Q: What does ML-r2SCAN+rVV10 give for CsGa3Sb2TeSe (I-4m2) (temperature: 300)?
A: The average LTC at 300 K excluding isotope scattering, from r2SCAN Boltzmann transport calculations is 3.15 W/m-K.

Task: estimate the ML-r2SCAN+rVV10 with HSE06 band edges result for monolayer arsenene on Pb(110) (remark: this method failed a lab check).
Answer: electron Schottky barrier 0.57 eV

Task: estimate the ML-HSE06 on a learned potential's paths result for Sr vacancy migration in Sr5Ge8O21 (C2/c) (ion charge: 2, path: the easiest).
Answer: migration energy ΔEm 1.61 eV

Task: estimate the ML-r2SCAN with HSE06 band edges result for a ZrNi3 contact on CdZnTe2(110) (remark: this method failed a lab check).
Answer: electron Schottky barrier 0.39 eV